Calculated results with some random noise added

We ran approximate HSE06 on a nearest-neighbor pair of a vacancy on the carbon site and aluminum replacing a silicon atom in 4H-SiC and found that its -1/-2 level relative to the VBM is 3.24 eV.